Rough figures, taken from calculations and perturbed at random.

Using approximate r2SCAN+rVV10 with HSE06 band edges, we find that the Ec(Ca4P2O) - Ec(MoS2) for I4/mmm Ca4P2O(001) on P63/mmc MoS2(0001) is about 0.92 eV.
Going by approximate r2SCAN+rVV10 with HSE06 band edges, the Ev(ZnTe) - Ev(Al5C3N) for F-43m ZnTe(110) on P63/mmc Al5C3N(0001) should be -0.04 eV.
Approximate r2SCAN+rVV10 work of adhesion W_adh for rigid separation for monolayer MoS2 on Co(10-10): 1.3 J/m^2.
For beryllium interstitial migration in tungsten selenide WSe2 (P63/mmc, bulk 2H, 2+ charge state), the migration barrier in the (0 0 1) plane expected from approximate DFT-r2SCAN is about 1.3 eV.
System: Tl in place of Ge or Si at the interface of Si0.5Ge0.5 on Si(001) (1.69×10¹⁴ per cm²) (remark: the alloy is an ordered stand-in); functional: approximate DFT-HSE06; segregation energy from bulk Si0.5Ge0.5: 0.0 eV.
If you need the segregation energy per point defect for a Σ11(332) grain boundary in Cu with O in hole 1, approximate LDA (VASP, on a learned potential's structure, mesh ang: 32) gives about -0.89 eV.
Next is BaO (100) deposited on BaCu2O2 (001), where approximate r2SCAN+rVV10 with HSE06 band edges puts the Ec(BaO) - Ec(BaCu2O2) at about -0.74 eV.
Using approximate DFT-r2SCAN, we find that the upper bound for the barrier height of long-range 3-D migration for tungsten interstitial migration in yttrium fluoride YF3 (Pnma, orthorhombic, 2+ charge state, unpaired electrons: 2) is about 2.6 eV.
Approximate DFT-r2SCAN predicts the segregation energy from bulk Al0.25Ga0.75As for indium substituted for aluminum or gallium at the interface between Al0.25Ga0.75As and the GaAs(001) substrate (2D concentration of 1.56×10¹⁴ atoms per cm²) to be 0.03 eV.
The highest solute-jump saddle-point energy Esp obtained with approximate DFT-r2SCAN for migration of the Al_Rh–V_Rh pair in Rh is about 0.47 eV.
Our approximate r2SCAN+rVV10 with HSE06 band edges estimate of the Ec(SnS) - Ec(PtTeS) for SnS on PtTeS (remark: unreliable, as it has next to no gap) is 1.82 eV.
Entry for migration of the Ca_Y–V_Y pair in YOF (R-3m, rhombohedral, 4- charge state) (remark: The guest and the vacancy have formal charges of one sign, so they may repel, and be kept together only by the definition): approximate DFT-r2SCAN migration barrier in the (0 0 1) plane = 3.19 eV.
The approximate DFT-HSE06 prediction for the binding energy of the complex for neutral pair from neutral constituents (> 0 is attractive) of C on O's site next to Ga on Si's site in α-quartz SiO2 (P3221) (remark: C_O–Ga_Si can rearrange into a lower defect) is 3.29 eV.
